These calculated values have been blurred a little, so none is exact

formula; symmetry; system; method; remark; result
α-quartz silicon dioxide; -; C_Si–C_Si center; approximate HSE06 hybrid DFT; C_Si–C_Si(0) may not be converged; (1+/0) CTL above the VBM 2.41 eV
monoclinic hafnium dioxide; -; In_Hf–F_O center; approximate HSE06 hybrid DFT; -; binding energy of the complex (F_O′ + In_Hf′ → (F_O-In_Hf)′′, energy released on pairing) 1.09 eV
4H-silicon carbide; P6_3mc; Be_Si–Al_Si center; approximate HSE06 hybrid DFT; -; (2-/3-) CTL above the VBM 1.9 eV
wurtzite BeO; P63mc; F on O's site next to a vacancy of O; approximate HSE06 hybrid DFT; -; binding energy of the complex (F_O^• + v_O^•• → (F_O-v_O)^•••, energy released on pairing) -1.03 eV